Machine-learning estimates, not calculations

Compound; Case; Theory; Result
tetragonal zirconium(IV) oxide; Sn_i migration, net charge +4; surrogate DFT (r2SCAN); migration barrier 2.28 eV
diamond cubic elemental silicon; fluorine at an interstitial site neighboring manganese at an interstitial site (F_i–Mn_i); ML-estimated hybrid DFT (HSE06); association energy (isolated defects minus complex) for Fermi energy at the valence band edge -0.02 eV